## Au-Li-Bi compound AuLiBi (Cmcm, orthorhombic)
ML-HSE06 hybrid DFT results
predicted energy gap: 0.00 eV

## Sn$_3$SeS$_2$ (P3m1, trigonal)
ML-r2SCAN+rVV10 results
incompressibility: 36.9 GPa

## amorphous Y28Si27Ta24Al21 oxide
ML-r2SCAN meta-GGA results
remark: a learned potential made the glass
predicted band gap including tail states: 4.10 eV

## NaCl-type scandium monoxide, migration of the O interstitial, path: the easiest
ML-r2SCAN on a learned potential's paths results
barrier height for migration: 1.10 eV

## Ta5In4CoAg2 (Cmc21)
ML-r2SCAN meta-GGA results
incompressibility: 130 GPa

## Ni3OS3 (I-43m), neutral S vacancy, S-rich
ML-r2SCAN meta-GGA results
ΔE$_f$: 1.58 eV

## glassy Ti–Ge–Ta–O (15.7 at.% Ti, 13.1 at.% Ge, 3.9 at.% Ta and 67.3 at.% O)
ML-r2SCAN with HSE06's shift results
remark: a learned potential made the glass; this method failed a lab check
predicted E$_{Tauc}$: 4.39 eV

## melt-quenched amorphous TaIrSi (atomic ratio Ta:Ir:Si = 59:25:16)
ML-r2SCAN meta-GGA results
remark: a learned potential made the glass
mass density ρ$_m$: 15.76 g/cm³